Surrogate-model predictions

Crystal; Functional; Remark; Result
Fm-3m Rb2Te(111) on P2/c InTaO4(110); ML-estimated r2SCAN+rVV10; -; work of interfacial separation 0.8 J m⁻²
hexagonal NdGa₂(0001) on hexagonal tantalum disulfide (0001); ML-estimated r2SCAN+rVV10; -; work of interfacial separation 2.4 J m⁻²
tetragonal zirconium trialuminide (001) on tetragonal copper indium diselenide (110); ML-estimated r2SCAN+rVV10; this method failed a lab check: work of separation; work of interfacial separation 1.3 J m⁻²
orthorhombic GaO₂H(100) on cubic potassium bromide (100); ML-estimated r2SCAN+rVV10; -; work of interfacial separation 0.4 J m⁻²
hafnium germanate (112) with a rhodium(111) overlayer; ML-estimated r2SCAN+rVV10; this method failed a lab check: a work of adhesion's change between two substrates; work of separation (WoS) 2 J m⁻²
monoclinic cobalt monogermanide (001) on trigonal Zr₅Te₆(101̄1); ML-estimated r2SCAN+rVV10; -; work of interfacial separation 2 J m⁻²
TiAl-terminated Ti₃AlN(001) with a cerium(111) overlayer; ML-estimated r2SCAN+rVV10; this method has passed no lab check, and failed one on pairs that react; work of separation (WoS) 2.5 J m⁻²
cubic praseodymium nitride (100) on cubic gallium phosphide (100); ML-estimated r2SCAN+rVV10; -; work of interfacial separation 1.7 J m⁻²
orthorhombic CaAg(111) on face-centered cubic aluminum(100); ML-estimated r2SCAN+rVV10; -; work of interfacial separation 1.8 J m⁻²
P-6m2 WC(10-10) on P4/nmm BaHCl(101); ML-estimated r2SCAN+rVV10; this method failed a lab check: work of separation; work of interfacial separation 0.9 J m⁻²
orthorhombic OsAs₂(101) on cubic HfPdSn(100); ML-estimated r2SCAN+rVV10; -; work of interfacial separation 2.9 J m⁻²
Cu3Au-type NbIr₃(100) on B2 NdHg(111); ML-estimated r2SCAN+rVV10; -; work of interfacial separation 3.9 J m⁻²
P-43m Cu3TaSe4(100) on Fm-3m NdN(100); ML-estimated r2SCAN+rVV10; -; work of interfacial separation 1.1 J m⁻²
Pnma Ir3Si4(100) on Fm-3m Pd(110); ML-estimated r2SCAN+rVV10; -; work of interfacial separation 4.7 J m⁻²
ε-Ni₃N(101̄1) on orthorhombic SrCaSi(100); ML-estimated r2SCAN+rVV10; this method failed a lab check: work of separation; work of interfacial separation 2.5 J m⁻²
orthorhombic barium zinc oxysulfide (010) on rhombohedral RbLuS₂(101̄4); ML-estimated r2SCAN+rVV10; -; work of interfacial separation 0.5 J m⁻²
hexagonal PtSb(101̄1) on body-centered cubic tungsten(111); ML-estimated r2SCAN+rVV10; -; work of interfacial separation 3.9 J m⁻²
P63/mcm Y5Si3(0001) on P-3m1 MgO2H2(0001); ML-estimated r2SCAN+rVV10; this method failed a lab check: work of separation; work of interfacial separation 1.2 J m⁻²
R-3m KHoS2(0001) on P213 RuGe(100); ML-estimated r2SCAN+rVV10; -; work of interfacial separation 0.4 J m⁻²
monoclinic lutetium tantalate (010) on cubic zinc sulfide (111)A; ML-estimated r2SCAN+rVV10; -; work of interfacial separation 0.4 J m⁻²
hexagonal BaAgSb(101̄0) on orthorhombic CsCuO(100); ML-estimated r2SCAN+rVV10; -; work of interfacial separation 0.7 J m⁻²
hexagonal hafnium(101̄1) on cubic praseodymium dihydride (110); ML-estimated r2SCAN+rVV10; -; work of interfacial separation 2 J m⁻²
C-terminated tungsten carbide (0001) with an iridium(111) overlayer; ML-estimated r2SCAN+rVV10; this method has passed no lab check, and failed one on pairs that react; work of separation (WoS) 5.6 J m⁻²
cubic ruthenium aluminide (111) on Co2Si-type dinickel germanide (101); ML-estimated r2SCAN+rVV10; -; work of interfacial separation 4.2 J m⁻²